Estimates from a network trained on simulations for known or invented materials (not calculations):

With ML-r2SCAN+rVV10, we obtain for La4SbN2Te2 (C2/m, no. 12) an energy of formation of -1.68 eV/atom.

Calculations on FrTlCl3 (I4/mmm, no. 139) with ML-r2SCAN+rVV10 yield an energy of formation of -1.60 eV/atom.

Calculations on LuBiCl6 (Imma, no. 74) with ML-r2SCAN+rVV10 yield an energy of formation of -1.87 eV/atom.

Calculations on Ba3Al2CuB4 (P4/mmm, no. 123) with ML-r²SCAN yield an energy of formation of -0.14 eV/atom.

Calculations on ZrIr5Al6 (Immm, no. 71) with ML-r²SCAN yield an energy of formation of -0.99 eV/atom.

Calculations on VSb2Se7 (P-1) with ML-r2SCAN+rVV10 yield an energy of formation of -0.34 eV/atom.

Calculations on La2Y2In (R-3m, no. 166) with ML-r²SCAN yield an energy of formation of -0.23 eV/atom.

Calculations on Sn6VAl2 (P42/mnm, no. 136) with ML-r²SCAN yield an energy of formation of 0.10 eV/atom.

Calculations on TbAl3CrGa7 (P-62m, no. 189) with ML-r²SCAN yield an energy of formation of -0.19 eV/atom.

Calculations on Nb3V9Au6C8 (P3, no. 143) with ML-r²SCAN yield an energy of formation of -0.48 eV/atom.

Calculations on Pr2CaGeO6 (R-3, no. 148) with ML-HSE06 yield an energy of formation of -2.90 eV/atom.

With ML-r2SCAN+rVV10, we obtain for ScYSn (Cmcm, no. 63) an energy of formation of -0.71 eV/atom.

Calculations on SrMgAg4Sn2 (R-3m) with ML-r²SCAN yield an energy of formation of -0.24 eV/atom.

Calculations on Ca2Sn9B16O35 (P21/c, no. 14) with ML-r²SCAN yield an energy of formation of -2.29 eV/atom.

Calculations on Li7PuO6 (R3, no. 146) with ML-r2SCAN+U+rVV10 yield an energy of formation of -2.35 eV/atom.

With ML-r²SCAN, we obtain for PtHfO4 (I41/amd, no. 141) an energy of formation of -2.08 eV/atom.

With ML-r²SCAN, we obtain for La5Cu2Au (I4/mcm) an energy of formation of -0.29 eV/atom.

Calculations on AcSn4 (Fd-3m) with ML-r2SCAN+rVV10 yield an energy of formation of -0.37 eV/atom.

Calculations on Nd2Y4SbO12 (R-3, no. 148) with ML-r²SCAN yield an energy of formation of -3.32 eV/atom.

With ML-r²SCAN, we obtain for Zr7C5Ir4 (P-3m1, no. 164) an energy of formation of -0.84 eV/atom.

Calculations on MgPtIn2 (Cmcm, no. 63) with ML-r²SCAN yield an energy of formation of -0.53 eV/atom.

With ML-r²SCAN, we obtain for La2Mn2Al2NiRu5S6 (R3m, no. 160) an energy of formation of -0.97 eV/atom.

Calculations on Co2TaO6 (P42/mnm, no. 136) with ML-r²SCAN yield an energy of formation of -1.84 eV/atom.

Calculations on Tb4Zn5Sn6 (Cmc21) with ML-r²SCAN yield an energy of formation of -0.54 eV/atom.

Calculations on C14H10IN (Cc) with ML-HSE06 yield an energy of formation of 0.07 eV/atom.

With ML-r2SCAN+rVV10, we obtain for C7H7Cl2CuN7 (P-1, no. 2) an energy of formation of -0.02 eV/atom.

Calculations on LaInOSe2 (Pca21) with ML-r2SCAN+rVV10 yield an energy of formation of -2.08 eV/atom.

With ML-r²SCAN, we obtain for La2NbMoCo4 (R3m, no. 160) an energy of formation of 0.09 eV/atom.

Calculations on PbTiO2 (P2/c, no. 13) with ML-r2SCAN+U yield an energy of formation of -2.39 eV/atom.

With ML-r²SCAN, we obtain for Cd2Pt2O7 (Fd-3m, no. 227) an energy of formation of -0.85 eV/atom.

Calculations on Ca2Fe9Ge (R3m) with ML-r²SCAN yield an energy of formation of 0.07 eV/atom.

Calculations on ordered Hf0.5Zr0.5Sc2 (Amm2, no. 38) with ML-GGA-PBEsol yield an energy of formation of 0.03 eV/atom.